Surrogate-model predictions

bixbyite Y2O3, nearest-neighbour pair of substitutional Ga on the O site and B substituting for Y
functional: estimated HSE06
remark: shallow levels aren't counted
-1/-2 thermodynamic level below the CBM: 0.32 eV

β-Si3N4, complex of a C atom occupying a N site and C replacing a Si atom
functional: estimated HSE06
remark: shallow levels aren't counted
transition level below conduction band (+1/0): 3.9 eV

monoclinic ZrO2, B on Zr's site next to P on Zr's site
functional: surrogate HSE06
remark: shallow levels aren't counted
-2/-4 transition level relative to the CBM (downward): 0.16 eV

cubic diamond (C), Al_C-Ni_i pair
functional: surrogate HSE06
remark: shallow levels aren't counted
CBM-referenced depth of ε(0/-1): 1.76 eV

corundum (Al2O3), nearest-neighbor pair of Si on the Al site and Be on the Al site
functional: surrogate HSE06
remark: shallow levels aren't counted
+2/+1 transition level relative to the CBM (downward): 7.61 eV

hafnon, HfSiO4, nearest-neighbour pair of B occupying one Si site and one Cu atom in an interstitial position
functional: ML-estimated HSE06
remark: shallow levels aren't counted
energy of the +1/0 transition below the conduction band bottom: 4.15 eV

alpha-quartz SiO2 in P3221, complex of an extra, interstitial Li atom and a Si_i interstitial
functional: ML-HSE06
remark: shallow levels aren't counted
ε(+3/+1) measured down from the conduction band edge: 4.55 eV

4H-SiC, Ag_C-O_i pair
functional: surrogate HSE06
remark: shallow levels aren't counted
ε(0/-1) measured down from the conduction band edge: 1.6 eV

HfZrO4 in Pc, Mg at a site normally held by Hf and P on the Zr sublattice side by side, an ordered alloy
functional: estimated HSE06
remark: shallow levels aren't counted
ε(-3/-5) measured down from the conduction band edge: 0.34 eV

zinc-blende GaSb in F-43m, nearest-neighbour configuration of the N_Sb substitutional defect and the Mo-on-Ga substitution
functional: surrogate HSE06
remark: shallow levels aren't counted
CBM-referenced depth of ε(0/-1): 0.24 eV

anatase TiO2, nearest-neighbour configuration of Re substituting for Ti and a single As atom replacing Ti
functional: estimated HSE06
remark: shallow levels aren't counted
depth of the 0/-1 level below the CBM: 0.05 eV

quartz-type GeO2, Nb_Ge-Nb_Ge pair
functional: estimated HSE06
remark: shallow levels aren't counted
+1/0 transition level relative to the CBM (downward): 1.04 eV